Surrogate-model predictions

Compound & Theory & Remark & Work of separation [J/m²] \\
\hline
delafossite PtCoO$_{2}$(11-20) on top of orthorhombic RuSb$_{2}$(101) & ML-r2SCAN+rVV10 & this method failed a lab check: work of separation & 1.9 \\
hexagonal WSe$_{2}$(0001) on top of tetragonal Tb$_{2}$O$_{2}$Te(101) & ML-r2SCAN+rVV10 & - & 0.4 \\